Machine-learning estimates, not calculations

m-ZrO₂, defect pair of Mo replacing Zr and an interstitial F atom | ML-estimated DFT-HSE06 | association energy (positive if bound) for Mo(Zr)[1+] + Fᵢ[1-] → (Mo(Zr)-Fᵢ)[0] 0.38 eV
diamond cubic Si (space group Fd-3m), Ag on Si's site next to interstitial Fe | estimated DFT-HSE06 | association energy (positive if bound) for Ag(Si)[0] + Feᵢ[0] → (Ag(Si)-Feᵢ)[0] 1.07 eV
ZrSiO4 (space group I41/amd), Ag on Si's site next to interstitial Cr | ML-estimated DFT-HSE06 (remark: shallow levels aren't counted) | ε(2-/3-) − E_v 5.86 eV
ZnTe, Hf diffusing interstitially, net charge 0 | ML-DFT-r2SCAN | migration barrier 1.14 eV